# Output of a DFT surrogate for possibly hypothetical materials (not first-principles results)

YSe(100) (Fm-3m)/Ba$_{3}$GeO(010) (Pnma) interface | ML-r²SCAN+rVV10 with HSE06 band edges (remark: this method failed a lab check) | barrier height Φ$_{Bn}$: 0.37 eV
MgGa$_{2}$O$_{4}$ in P2$_{1}$/c | ML-r²SCAN | hole effective mass: 7.3 m_e